{"compound": "Bi1 Fr1 Se2", "space_group": "R-3m", "system": "selenium-on-bismuth antisite defect, in the growth that favours it most", "method": "ML-r2SCAN with HSE06 band edges", "remark": "further charges may be stable", "defect formation energy at mid-gap [eV]": 1.22}
{"compound": "BeN", "space_group": "Pbca", "system": "Sn on N's site, in the growth that favours it most", "method": "ML-r2SCAN with HSE06 band edges", "remark": "further charges may be stable", "defect formation energy at mid-gap [eV]": 8.05}
{"compound": "Cd1 Ga1 Sb1 Te1", "space_group": "I2_12_12_1", "system": "fluorine substituting for tellurium, in the growth that favours it most", "method": "ML-r2SCAN+rVV10 with HSE06 band edges", "remark": "further charges may be stable", "defect formation energy at mid-gap [eV]": 1.54}
{"compound": "Cl4 Eu1 La3 O4", "space_group": "Pmm2", "system": "oxygen-on-chlorine antisite defect, in the growth that favours it most", "method": "ML-r2SCAN with HSE06 band edges", "remark": "further charges may be stable", "defect formation energy at mid-gap [eV]": 1.36}
{"compound": "O23 Zr12", "space_group": "P1", "system": "molybdenum substituting for zirconium, in the growth that favours it most", "method": "ML-r2SCAN with HSE06 band edges", "remark": "further charges may be stable", "defect formation energy at mid-gap [eV]": 1.23}
{"compound": "CuGe12Si16P3", "space_group": "P1", "system": "interstitial H", "method": "an ML model of the study of a defect (r2SCAN, against HSE06's band edges)", "remark": "further charges may be stable", "formation energy of the defect with the Fermi level at mid-gap, under growth conditions that favour it [eV]": 1.24}
{"compound": "Ag2 Mg1 Si1 Te4", "space_group": "I-42m", "system": "cobalt substituting for magnesium", "method": "an ML model of the study of a defect (r2SCAN+rVV10, against HSE06's band edges)", "remark": "further charges may be stable", "formation energy of the defect with the Fermi level at mid-gap, under growth conditions that favour it [eV]": 0.84}
{"compound": "Be2 Ge1 O4", "space_group": "Pnma", "system": "nitrogen substituting for oxygen, in the growth that favours it most", "method": "ML-r2SCAN with HSE06 band edges", "remark": "further charges may be stable", "defect formation energy at mid-gap [eV]": 3.11}
{"compound": "Mo3 S12 Sc2", "space_group": "Pbcn", "system": "vanadium substituting for scandium, in the growth that favours it most", "method": "ML-r2SCAN with HSE06 band edges", "remark": "further charges may be stable", "defect formation energy at mid-gap [eV]": 0.50}
{"compound": "MgSeO3 (magnesium selenite)", "space_group": "Pnma", "system": "lithium substituting for magnesium, in the growth that favours it most", "method": "ML-r2SCAN with HSE06 band edges", "remark": "further charges may be stable", "defect formation energy at mid-gap [eV]": -0.46}
{"compound": "Be3 S1 Se2", "space_group": "Cmc2_1", "system": "tellurium substituting for selenium", "method": "an ML model of the study of a defect (r2SCAN+rVV10, against HSE06's band edges, with one trapped carrier's self-interaction removed)", "remark": "further charges may be stable", "formation energy of the defect with the Fermi level at mid-gap, under growth conditions that favour it [eV]": 0.34}
{"compound": "Cd4 S1 Se3", "space_group": "Pmm2", "system": "bismuth substituting for sulfur", "method": "an ML model of the study of a defect (r2SCAN+rVV10, against HSE06's band edges, with one trapped carrier's self-interaction removed)", "remark": "further charges may be stable", "formation energy of the defect with the Fermi level at mid-gap, under growth conditions that favour it [eV]": 1.51}